Estimates for ideal, clean interfaces

Compound & Method & Remark & Work of separation [J/m²] \\
\hline
Ta$_5$Ge$_3$ (110) covered by FeSn (10$\bar{1}$0) & estimated r2SCAN+rVV10 & - & 3 \\
P63/mmc Co(0001) on I4/mmm WSi2(110) & estimated r2SCAN+rVV10 & - & 4.4 \\
Pna21 ZnGeN2(010) on Pnma CaTiO3(010) & estimated r2SCAN+rVV10 & - & 2.3 \\
Ni$_3$P (110) covered by ZrRh$_3$ (100) & estimated r2SCAN+rVV10 & - & 3.6 \\
AlAsO$_4$ (01$\bar{1}$2) covered by InBi (001) & estimated r2SCAN+rVV10 & this method failed a lab check: work of separation & 0.7 \\
PtSi (011) covered by Co$_2$B (110) & estimated r2SCAN+rVV10 & - & 4.3 \\
Na$_2$Se (111) covered by Sn (110) & estimated r2SCAN+rVV10 & this method failed a lab check: work of separation & 0.4 \\
DyNiSb (100) covered by ScPdSb (100) & estimated r2SCAN+rVV10 & - & 2.6 \\